Source of all values: a machine-learned model estimating the named method's output, not calculations or measurements. Some random noise has been added.

In this work, the binding energy of the complex for neutral defects (> 0 is attractive) for a P dopant on a S site adjacent to a Ru interstitial defect in cubic ZnS at the ML-HSE level is about 3.7 eV.
In ML-HSE, the pairing energy (neutral defects, positive = bound) associated with substitutional B complexed with substitutional Zn in diamond (C) is about 1.97 eV.
Estimated Eb for neutral defects (positive means attraction) for Se on F's site next to interstitial Nb in CaF2 (Fm-3m) (ML-HSE): about 6.1 eV.
With exchange and correlation described by ML-HSE, the binding energy (positive if they attract) (between neutral defects) for a nearest-neighbor As_S–O_i pair in 2H-molybdenum(IV) sulfide is 0.4 eV.
The ML-HSE prediction for the pairing energy for neutral pair from neutral constituents (positive = bound) of a complex of As replacing N and a vanadium interstitial defect in h-boron nitride is 0.8 eV.
The ML-HSE neutral-pair binding energy for the nearest-neighbour pair of the Cr adatom and substitutional Pd on the W site in monolayer WS$_{2}$ is 4.9 eV.
The short answer is that the ML-HSE association energy for neutral pair from neutral constituents (positive if bound) for the palladium-phosphorus pair (Pdᵢ–P_As) in B3 AlAs is about 0.34 eV.
What does ML-HSE give for the Eb (neutral pair from neutral constituents, positive = bound) of the Li_{i}–Zn_{i} complex in MgO? 1.52 eV.
Here the pair binding energy (neutral defects, positive means attraction) for a vacancy of Sr next to Ag on Sr's site in tetragonal SrTiO3 (I4/mcm) is given by ML-HSE as -0.59 eV.
For the pair binding energy (positive = bound) for neutral defects of the Co-C pair (Co_{i}–C_{La}) in rhombohedral lanthanum aluminate (R-3c), ML-HSE yields 3.8 eV.
Next is a Se_{O}-Ba_{Sn} pair in rutile SnO2 (#136), where ML-HSE puts the association energy (neutral defects, positive if bound) at 1.3 eV.
Applied to a Si–Al defect pair (SiSe–AlW) in 2H-tungsten(IV) selenide, ML-HSE gives the association energy (neutral defects, energy cost of separating the pair) as about 0.97 eV.
ML-HSE predicts the binding energy (positive if they attract) (between neutral defects) for a complex of P on the Hf site and Sn on the Hf site (PHf–SnHf) in m-HfO2 to be about 0.53 eV.
When interstitial B next to interstitial Sc in alpha-SnO (P4/nmm) is treated with ML-HSE, the complex binding energy for neutral pair from neutral constituents (isolated defects minus complex) is 0.2 eV.
The ML-HSE pair binding energy for neutral defects (> 0 is attractive) for F on O's site next to interstitial C in monoclinic HfO2 (P21/c) is 2.2 eV.
What does ML-HSE give for the pair binding energy (neutral defects, energy released on pairing) of a Mn–Se defect pair (Mn<sub>i</sub>–Se<sub>N</sub>) in beta-trisilicon tetranitride? 0.1 eV.
